These calculated values have been blurred a little, so none is exact

At the approximate HSE06 level, a complex of substitutional Si on the Zr sublattice and Si substituting for Zr in monoclinic ZrO2 [P21/c] shows a binding energy for Si_Zr(0) + Si_Zr(+1) → Si_Zr–Si_Zr(+1) of 1.14 eV.